Estimated by a model fitted to DFT

surrogate r2SCAN+rVV10 gives MgPSe₃(0001) [R-3]/InN(11-20) [P6₃mc] an interface separation energy of 0.38 J m-2. surrogate r2SCAN+rVV10 predicts that P63/mmc V2GaC(0001) on Fm-3m Al(111) has an interface separation energy of 5.06 J m-2. surrogate r2SCAN+rVV10 gives YPd₃(100) [Pm-3m]/Ta₃B₂(100) [P4/mbm] an interface separation energy of 4.25 J m-2. surrogate r2SCAN+rVV10 gives the tetragonal zirconia-structured ZrO₂(101)–Sn(100) interface (remark: this method failed a lab check: a work of adhesion's change between two substrates) a work of interfacial separation per unit area of 0.49 J m-2.